Surrogate-model predictions

formula; theory; work of separation [J/m2]
hexagonal ZnS(10-10) [4H polytype] on top of trigonal SnS2(0001); ML-estimated r²SCAN+rVV10; 0.28
Im-3m Nb(100) on Pnma NiSi(011); ML-estimated r²SCAN+rVV10; 4.32